ML-DFT-r2SCAN gives Al16Ca3O28Sr [P2, monoclinic] a predicted E_gap of 4.68 eV.

ML-DFT-r2SCAN predicts that Sn dissolved in Mo at 400 K has a free energy of grain boundary segregation of -0.95 eV.

ML-DFT-r2SCAN gives Cs2MoO6Zr [Fm-3m, cubic] an effective mass of a hole (m*_h) of 2.33 m0.

ML-r2SCAN with HSE06's shift predicts that (Al0.94La0.06)2O3 glass (remark: a learned potential made the glass; this method failed a lab check) has a predicted Tauc gap energy E_T of 6.22 eV.

ML-r2SCAN+rVV10 gives amorphous Al27Se32S41 (remark: a learned potential made the glass) a ΔE_form of -0.64 eV/atom.

ML-DFT-HSE06 predicts that lead(IV) sulfide (PbS2) [P-3m1, trigonal] has a high-frequency dielectric constant of 9.4.

ML-DFT-r2SCAN gives GeNb3S6 [Aem2, orthorhombic] a compression modulus of 65 GPa.

ML-DFT-r2SCAN gives the (10-1) surface of GeLa2Nb2O12Th [C2/c, monoclinic] an E_vac − E_VBM of 6.80 eV.